Estimates, from a fitted model

# ML-estimated longitudinal wave velocity [km·s⁻¹]; ML-estimated room-temperature thermal conductivity [W/(m K)]; ML-estimated tensile modulus [GPa]; ML-estimated microhardness [GPa]
Ag₂S₀.₉₂Se₀.₀₈ | 3.04 0.278 27.5 0.363
Pd₀.₀₁Mg₀.₉₉Se | 5.2 4.86 102 1.91
Ba₀.₇₅Sr₀.₂₅Cl₂ (#225) | 3.78 1.15 35.1 0.60
Hf₃GeC₂ | 5.4 28.4 304 4.68
F₅Si₃ | 3.77 3.68 25.1 3.52
Rh₂NbZnSb₂ | 4.77 4.75 133 5.5
Li₇Si₂F₁₅ | 5.7 2.26 65 2.23
ZrFeO3 | 6.8 3.98 177 7.7
Mg₂Si₀.₇₉Sn₀.₂Sb₀.₀₀₉As₀.₀₀₁ | 6.9 3.96 100 4.81
Ru₀.₀₃Ir₀.₉₇ | 5.3 123 514 2.04
Bi₃LaCl₁₂ | 2.88 0.418 26.3 0.69
Y₂Se₃ (yttrium(III) selenide) | 4.19 2.59 66 2.75
In₀.₀₂Fe₀.₉₈ | 5.8 53 199 2.94
TaLi₃Se₃S | 2.60 1.85 18.0 1.56
OsSb₃Zr₅ | 4.95 6.8 171 5.9
SbI₂.₈₂Cl₀.₁₈ | 2.02 0.394 16.7 0.56